Machine-learning estimates for materials that may not exist

Calculations on Ba3PO2N2H in P2_1/c with ML-r²SCAN yield an elastic constant (C33) of 105 GPa.
With ML-r²SCAN, we obtain for Ti3PN2 in P63/mmc a density of 5.0 g/cm³.